Estimates, from a fitted model

# ML-estimated transverse sound velocity [km s⁻¹]; ML-estimated highest Raman-active frequency [THz]
Mg3Al2Ge3O12: 4.3 27.4
calcium ytterbium antimonide CaYbSb: 2.2 5.20
TiGaFe8: 3.0 9.56
beryllium antimonide BeSb: 3.1 13.4
Ce-Zr-Ni-Hg compound CeZr6Ni3Hg3: 2.2 7.23